| Formula | Symmetry | Functional | Energy separation to the next valence band of the same spin [eV] |
|---|---|---|---|
| Cs<sub>2</sub>VTe<sub>2</sub>O | C2/m, monoclinic | ML-r²SCAN+rVV10 | 0.211 |
| CrLaMo<sub>2</sub>O<sub>6</sub> | R3, rhombohedral | ML-r²SCAN+U | 0.022 |
| Ba<sub>3</sub>LaGd<sub>2</sub>W<sub>2</sub>O<sub>12</sub> | P2<sub>1</sub>, monoclinic | ML-r²SCAN+U | 0.006 |
| Sr<sub>2</sub>CoHfO<sub>6</sub> | Fm-3m, cubic | ML-r²SCAN+U | 0.000 |